Machine-learning estimates, not calculations

Formula; Space group; Case; Functional; Remark; Transition level above valence band (+1/0) [eV]
monoclinic HfO2; P21/c; Se on O's site next to a vacancy of O; ML-predicted HSE06; shallow levels aren't counted; 4.25